Estimates for ideal, clean interfaces

ML-estimated r2SCAN+rVV10 run on CuAlS2 (110) deposited on cubic CdSe (100) finished: interface separation energy = 0.67 J/m^2
ML-estimated r2SCAN+rVV10 run on R-3m RbDyO2(0001) on Pnma LaYO3(110) finished: interface separation energy = 0.73 J/m^2
ML-estimated r2SCAN+rVV10 run on Ag2F (01-11) deposited on YPt3 (110) finished: interface separation energy = 2.18 J/m^2
ML-estimated r2SCAN+rVV10 run on TaRu (110) deposited on HfGe2 (010) finished: interface separation energy = 3.85 J/m^2
ML-estimated r2SCAN+rVV10 run on Sc2C (01-11) deposited on Li2ZrF6 (10-10) (remark: this method failed a lab check: work of separation) finished: interface separation energy = 0.56 J/m^2
ML-estimated r2SCAN+rVV10 run on NbP (001) deposited on In (001) finished: interface separation energy = 3.26 J/m^2
ML-estimated r2SCAN+rVV10 run on bcc W (100) deposited on RbLaSe2 (0001) (remark: this method failed a lab check: work of separation) finished: interface separation energy = 0.28 J/m^2
ML-estimated r2SCAN+rVV10 run on Ba2In2O5 (100) deposited on KMgF3 (100) finished: interface separation energy = 0.92 J/m^2
ML-estimated r2SCAN+rVV10 run on Pnnm PtGe2(110) on P4/mbm Mo3B2(201) finished: interface separation energy = 2.89 J/m^2
ML-estimated r2SCAN+rVV10 run on bcc W (110) deposited on ZrB12 (100) finished: interface separation energy = 5.08 J/m^2
ML-estimated r2SCAN+rVV10 run on IrO2 (100) deposited on SiC (110) (F-43m) (remark: this method failed a lab check: work of separation) finished: interface separation energy = 6.43 J/m^2
ML-estimated r2SCAN+rVV10 run on ZrSi2 (021) deposited on MgAu (100) finished: interface separation energy = 2.11 J/m^2
ML-estimated r2SCAN+rVV10 run on P4132 Ta3Al2C(110) on I4/mcm W5Si3(100) finished: interface separation energy = 3.74 J/m^2
ML-estimated r2SCAN+rVV10 run on W2B (001) deposited on VRh3 (110) finished: interface separation energy = 5.58 J/m^2
ML-estimated r2SCAN+rVV10 run on Fm-3m Au(110) on Pm-3m Ba3SnO(100) finished: interface separation energy = 1.95 J/m^2
ML-estimated r2SCAN+rVV10 run on C2/m CuAl(10-1) on Cmcm HfSi2(010) finished: interface separation energy = 3.19 J/m^2
ML-estimated r2SCAN+rVV10 run on I4/mmm Ba2ZrO4(001) on F-43m ZnTe(110) finished: interface separation energy = 0.4 J/m^2
ML-estimated r2SCAN+rVV10 run on R-3m PdCoO2(01-15) on I4/mcm Ni2B(211) finished: interface separation energy = 3.07 J/m^2
ML-estimated r2SCAN+rVV10 run on Ba5Nb4O15 (0001) deposited on K2SO4 (100) finished: interface separation energy = 0.69 J/m^2
ML-estimated r2SCAN+rVV10 run on Pd (110) deposited on TiGa3 (112) finished: interface separation energy = 3.89 J/m^2
ML-estimated r2SCAN+rVV10 run on ZrMo2 (100) deposited on NaAlF4 (010) (remark: this method failed a lab check: work of separation) finished: interface separation energy = 0.61 J/m^2
ML-estimated r2SCAN+rVV10 run on Ag (100) deposited on ZnAl2O4 (100) (remark: this method failed a lab check: work of separation) finished: interface separation energy = 1.09 J/m^2
ML-estimated r2SCAN+rVV10 run on V3B2 (110) deposited on Sc5Si3 (10-10) finished: interface separation energy = 4.69 J/m^2
ML-estimated r2SCAN+rVV10 run on InAs (100) deposited on Sr3Ti2O7 (001) finished: interface separation energy = 0.64 J/m^2